Sn-Zr-W-In-O glass (cation ratio Sn:Zr:W:In = 50:21:17:12)
functional: ML-DFT-r2SCAN
remark: a learned potential made the glass
ε(0): 15.9

Au2Ba4C (space group P2_1/m)
functional: ML-DFT-r2SCAN
intraband plasma frequency: 1.72 eV

Ge0.78125Si0.21875–Si heterointerface, coherently strained to (001)-oriented Ge0.90625Sn0.09375
functional: ML-HSE06 + SOC
remark: this method failed a lab check
ΔEc (Si relative to Si0.21875Ge0.78125): -0.67 eV

Ba3V2O8 (space group R-3m), Cl on O's site
functional: ML-r2SCAN with HSE06 band edges
remark: further charges may be stable
donor level (+/0) above Ev: 3.48 eV

Au7Cu17Ga14Pr7Ca2 (space group R-3m)
functional: ML-DFT-r2SCAN
shear elastic modulus: 40.9 GPa

monolayer Bi2Te3 on Sn(100)
functional: ML-r2SCAN+rVV10 with HSE06 band edges
remark: this method failed a lab check
n-type SBH: -0.65 eV

Ca3Bi4Te9Pt2Rh6 (space group Cm)
functional: ML-DFT-r2SCAN
shear elastic modulus: 30.4 GPa

LaInO3 (space group P63cm), interstitial O, in the growth that favours it most
functional: ML-r2SCAN with HSE06 band edges
remark: further charges may be stable
ΔHf (EF = E_VBM + Eg/2): 2.09 eV

bct In, dilute Ag impurity
functional: ML-DFT-r2SCAN
solution enthalpy referenced to the pure solute element: 0.30 eV

CaS2·8H2O (space group C2/c)
functional: ML-DFT-r2SCAN
predicted bandgap: 4.25 eV

CaY6Se8 (space group Fm-3m)
functional: ML-DFT-r2SCAN
intraband plasma frequency: 4.24 eV

Ho3AsTe3 (space group R3c)
functional: ML-DFT-HSE06
remark: 4f levels left out
predicted bandgap: 0.90 eV